Estimates, from a fitted model

Columns: ML-estimated lattice constant c [ångströms]; ML-estimated bulk modulus K [GPa]
P4/nmm ZrCuAs2 is 9.36 115
P6_3/mmc Cu2SO3 is 7.31 51
I4/mmm LaN2 is 9.56 123
I4/mmm Eu0.7Sr0.3Co1.92As2 is 12.05 52
P6_3/mmc SrMgAu is 6.54 43.3
P4/nmm CeHRuSn is 8.05 89
P-3m1 Zn2CaMnMo2O9 is 7.66 92
R-3c FeGeP3O11 is 13.76 70